Estimated by a model fitted to DFT

| compound | theory | remark | result |
|---|---|---|---|
| Zn(10-10) on a Cu(111) substrate | estimated r2SCAN+rVV10 | - | work per unit area to separate the interface into two free surfaces 2.39 J m-2 |
| Nb<sub>2</sub>Se<sub>3</sub>(10-1) on a Pt<sub>2</sub>Ge(10-10) substrate | estimated r2SCAN+rVV10 | - | work per unit area to separate the interface into two free surfaces 1.08 J m-2 |
| FeNi<sub>3</sub>(111) on a MoSe<sub>2</sub>(0001) substrate | estimated r2SCAN+rVV10 | this method failed a lab check: work of separation | work per unit area to separate the interface into two free surfaces 1.3 J m-2 |
| Ru(10-11) on a MoB<sub>2</sub>(10-11) substrate | estimated r2SCAN+rVV10 | - | work per unit area to separate the interface into two free surfaces 5.48 J m-2 |
| HoRh(100) on an InGaO<sub>3</sub>(10-12) substrate | estimated r2SCAN+rVV10 | this method failed a lab check: work of separation | work per unit area to separate the interface into two free surfaces 3.77 J m-2 |
| TiW(111) [bcc (111)] on a CuTe(001) substrate | estimated r2SCAN+rVV10 | - | work per unit area to separate the interface into two free surfaces 2.46 J m-2 |
| AgCl(100) on an In<sub>4</sub>Sn<sub>3</sub>O<sub>12</sub>(001) substrate | estimated r2SCAN+rVV10 | - | work per unit area to separate the interface into two free surfaces 0.92 J m-2 |
| MgCu<sub>2</sub>(110) on a Ni<sub>3</sub>Si(110) substrate | estimated r2SCAN+rVV10 | - | work per unit area to separate the interface into two free surfaces 4.3 J m-2 |
| Pnnm Zr2Se(010) on Pm-3m VTc(111) | estimated r2SCAN+rVV10 | - | work per unit area to separate the interface into two free surfaces 3.74 J m-2 |
| P42/mnm IrO2(110) on P42/mnm ZnF2(100) | estimated r2SCAN+rVV10 | this method failed a lab check: work of separation | work per unit area to separate the interface into two free surfaces 0.9 J m-2 |
| Pm-3m YMg(100) on Pnma Ca2Ge(001) | estimated r2SCAN+rVV10 | this method failed a lab check: work of separation | work per unit area to separate the interface into two free surfaces 1.31 J m-2 |
| HfGe<sub>2</sub>(021) on an YGa<sub>2</sub>(11-20) substrate | estimated r2SCAN+rVV10 | - | work per unit area to separate the interface into two free surfaces 2.05 J m-2 |
| I4/mmm TiGa3(101) on P-3m1 SrMg2N2(0001) | estimated r2SCAN+rVV10 | this method failed a lab check: work of separation | work per unit area to separate the interface into two free surfaces 1.24 J m-2 |
| NbAs(101) on a Ti<sub>5</sub>Al<sub>2</sub>C<sub>3</sub>(0001) substrate | estimated r2SCAN+rVV10 | - | work per unit area to separate the interface into two free surfaces 3.68 J m-2 |
| Tm(10-10) on a KH(100) substrate | estimated r2SCAN+rVV10 | this method failed a lab check: work of separation | work per unit area to separate the interface into two free surfaces 0.69 J m-2 |
| ZrTe<sub>5</sub>(010) on a Sc<sub>5</sub>Ge<sub>3</sub>(0001) substrate | estimated r2SCAN+rVV10 | - | work per unit area to separate the interface into two free surfaces 1.72 J m-2 |
| Nb<sub>3</sub>Te(100) on a HfS<sub>3</sub>(001) substrate | estimated r2SCAN+rVV10 | this method failed a lab check: work of separation | work per unit area to separate the interface into two free surfaces 2.32 J m-2 |
| ThNi<sub>2</sub>(10-10) on a MgTe(10-10) substrate | estimated r2SCAN+rVV10 | this method failed a lab check: work of separation | work per unit area to separate the interface into two free surfaces 1.58 J m-2 |
| P6/mmm HfB2(0001) on Fd-3m MgCu2(111) | estimated r2SCAN+rVV10 | - | work per unit area to separate the interface into two free surfaces 4.09 J m-2 |
| In(110) on a Nb<sub>2</sub>Se<sub>3</sub>(10-1) substrate | estimated r2SCAN+rVV10 | - | work per unit area to separate the interface into two free surfaces 0.69 J m-2 |
| I-42m V3S(110) on Pn-3m Ag2O(100) | estimated r2SCAN+rVV10 | this method failed a lab check: work of separation | work per unit area to separate the interface into two free surfaces 3.76 J m-2 |
| P21/m ZrTe3(001) on Cmcm NiB(010) | estimated r2SCAN+rVV10 | - | work per unit area to separate the interface into two free surfaces 1.06 J m-2 |
| Sc<sub>2</sub>C(0001) on a PbSe(100) substrate | estimated r2SCAN+rVV10 | this method failed a lab check: work of separation | work per unit area to separate the interface into two free surfaces 2.38 J m-2 |
| Pnma Pt2Ge3(201) on Pmn21 AgCd2GaS4(100) | estimated r2SCAN+rVV10 | this method failed a lab check: work of separation | work per unit area to separate the interface into two free surfaces 1 J m-2 |
| Mo(110) on a ZnGa<sub>2</sub>O<sub>4</sub>(001) substrate | estimated r2SCAN+rVV10 | this method failed a lab check: a work of adhesion's change between two substrates | reversible work per unit area to separate the interface into two free surfaces 1.8 J m-2 |
| ScGe<sub>2</sub>(010) on a Nb(110) substrate | estimated r2SCAN+rVV10 | - | work per unit area to separate the interface into two free surfaces 4.36 J m-2 |
| PtSn<sub>2</sub>(110) on a BaO<sub>2</sub>(001) substrate | estimated r2SCAN+rVV10 | this method failed a lab check: work of separation | work per unit area to separate the interface into two free surfaces 0.52 J m-2 |
| Fm-3m K2PtCl6(100) on R-3c AlF3(01-12) | estimated r2SCAN+rVV10 | - | work per unit area to separate the interface into two free surfaces 0.19 J m-2 |
| Sc<sub>5</sub>Ge<sub>3</sub>(0001) on an AlP(111)A substrate | estimated r2SCAN+rVV10 | this method failed a lab check: work of separation | work per unit area to separate the interface into two free surfaces 2.37 J m-2 |
| MgCu<sub>2</sub>(110) on a Nb<sub>2</sub>O<sub>5</sub>(111) substrate | estimated r2SCAN+rVV10 | this method failed a lab check: work of separation | work per unit area to separate the interface into two free surfaces 1.74 J m-2 |
| Cmcm TiSi2(010) on P-6m2 NbN(10-11) | estimated r2SCAN+rVV10 | - | work per unit area to separate the interface into two free surfaces 3.58 J m-2 |
| Cu<sub>2</sub>GeTe<sub>3</sub>(010) on an Al(100) substrate | estimated r2SCAN+rVV10 | - | work per unit area to separate the interface into two free surfaces 1.01 J m-2 |